# Estimates from a network trained on simulations for real and hypothetical materials (not simulated directly)

compound & symmetry & system & theory & remark & result \\
\hline
AcCd3GaO6 & R3m & - & ML-r2SCAN & - & valence-band hole effective mass 2.58 m0 \\
Ta & Im$\bar{3}$m & dilute W impurity & ML-r2SCAN & - & E$_{sol}$ relative to the pure solute element -0.17 eV \\
As$_{2}$HfO$_{7}$ & P6$_{3}$/m & - & ML-G0W0 with spin-orbit coupling & - & estimated band gap E$_{g}$ 7.47 eV \\
amorphous P0.9Ta0.1O2.5 on monolayer MoS2 & - & - & ML-r²SCAN with hybrid band edges & a learned potential made the glass; this method failed a lab check & conduction band offset (P$_{0.9}$Ta$_{0.1}$O$_{2.5}$ relative to MoS$_{2}$) 2.21 eV \\